Surrogate-model predictions

surrogate r2SCAN+rVV10 predicts that a film of silver subfluoride (01-11) on ThRh3 (110) has a W_sep of 2.36 J/m2. surrogate r2SCAN+rVV10 gives a film of tetraindium triselenide (010) on bismuth diselenide (100) a W_sep of 0.56 J/m2. surrogate r2SCAN+rVV10 gives a film of V6C5 (0001) on GST (0001) (remark: this method failed a lab check: work of separation) a W_sep of 1.34 J/m2. surrogate r2SCAN+rVV10 predicts that a film of holmium monosulfide (100) on BST50 (110) [perovskite (100)] (remark: this method failed a lab check: work of separation) has a W_sep of 2.63 J/m2. surrogate r2SCAN+rVV10 gives nickel monosilicide (011) with a CuAu (101) overlayer (remark: this method has passed no lab check, and failed one on pairs that react) a W_sep of 2.61 J/m2. surrogate r2SCAN+rVV10 predicts that a film of barium zirconate (110) on monoclinic hafnium oxide (11-1) has a W_sep of 2.1 J/m2. surrogate r2SCAN+rVV10 predicts that P63/mmc Ta2AlC(0001) on Pnma Co2Si(001) has a W_sep of 5.02 J/m2. surrogate r2SCAN+rVV10 gives I4/mcm Hf2Ge(112) on P63/mcm Nb5N6(0001) a W_sep of 3.67 J/m2.